The following values are all machine-learning estimates of the named functional's results, rather than calculations or measurements. Some random noise has been added.

The estimated HSE06 number for the binding energy (positive if they attract) (between neutral defects) of interstitial N paired with a Ga-for-Ti substitution (Nᵢ–Ga_Ti) in tetragonal SrTiO₃ is 0.3 eV.
With the estimated HSE06 functional, the binding energy (positive if they attract) (between neutral defects) for As on Al's site next to interstitial Au in rhombohedral LaAlO3 (R-3c) works out to about 3.66 eV.
The estimated HSE06 functional places the pairing energy (isolated neutral defects minus neutral pair, positive if bound) for the Mo adatom paired with Sn on the Mo sublattice at nearest-neighbour distance in MoS2 monolayer at about 2.35 eV.
The short answer is that the estimated HSE06 pairing energy (neutral defects, positive if bound) for the Pd–Nb complex (Pd(i)–Nb(i)) in β-silicon nitride (No. 176) is 1.9 eV.
If you need the pairing energy for neutral pair from neutral constituents (positive means attraction) for the Tiᵢ–Fᵢ pair in rhombohedral perovskite LaAlO₃, estimated HSE06 gives about 4.5 eV.
We consider the complex formed by scandium replacing boron and a boron self-interstitial in BN (#216), for which the estimated HSE06 binding energy (neutral pair from neutral constituents, > 0 is attractive) is about 0.55 eV.
For the association energy (neutral defects, isolated defects minus complex) for a nearest-neighbor Ga$_{N}$–F$_{i}$ pair in Si$_2$N$_2$O (Cmc2$_1$, no. 36), the estimated HSE06 value is about 2.79 eV.
For the Moᵢ-Moᵢ associate in ceria (CeO₂) (No. 225), the estimated HSE06 E_bind for neutral defects (> 0 is attractive) is about 0.4 eV.
We report the estimated HSE06 E_b (positive means attraction) for neutral pair from neutral constituents for the C_{i}-B_{i} associate in zinc selenide as 4.82 eV.
